Estimated by a model fitted to DFT

Q: What does ML-estimated r2SCAN+rVV10 give for tetragonal Cr<sub>5</sub>B<sub>3</sub>(101) on body-centered cubic Li(111)?
A: The ideal work of separation is 2.68 J m⁻².

Task: estimate the ML-estimated r2SCAN+rVV10 result for Pa-3 CuS2(110) on P4/nmm LaCuOS(102) (remark: this method failed a lab check: work of separation).
Answer: ideal work of separation 0.78 J m⁻²